Q: What does ML-r2SCAN+rVV10 give for TmLuO2(O2) (Pm, no. 6)?
A: The hole mass is 2.01 m_0.